Estimates, from a fitted model

# ML-estimated atomic volume [Å³ per atom]; ML-estimated modulus of compression [gigapascals]; ML-estimated enthalpy of formation ΔH_f [eV/at.]
triclinic CaS$_{2}$Ta$_{12}$ (space group P$\bar{1}$) | 18.2 190 -0.32
Co$_{2}$GeSeSF$_{2}$ | 15.8 54 -1.2
La$_{4}$Fe(SbO$_{5}$)$_{2}$ | 15.4 90 -2.8
K3Si2RuPbS9 | 26 21 -1.0
Eu2Si2Ni3 | 18.4 75 -0.63
Hg$_{6}$Sb$_{2}$AsH$_{18}$NCl$_{2}$ | 15.2 16 -0.09
Sr$_{8}$Al$_{10}$B$_{12}$O$_{41}$ | 13.0 80 -3.2
NTeCl9 | 28 8 -0.27